Neural-network predictions for known or invented materials (not calculations).

Within ML-DFT (r2SCAN), CrCd₆S₈ (Fm3̄m) is found to have a spin polarization at EF of 68 %.
Within ML-r2SCAN+U, FeNiSm₂O₆ (C2/m) (remark: 4f moments left out) is found to have a spin polarization at EF of 100 %.
NiFe₈VY₄ (P2/c) was studied in ML-DFT (r2SCAN), where its spin polarization at EF equals -27 %.
Co₃Pu₅ (R3m) was studied in ML-DFT (r2SCAN), where its spin polarization at EF equals 54 %.